| formula | symmetry | system | method | anharmonic phonon linewidth as a percentage of phonon frequency (weighted by heat capacity) |
|---|---|---|---|---|
| Cl<sub>6</sub>NaNiTl | P-31c | at 300 K | ML-r2SCAN+U+rVV10 | 4.30 |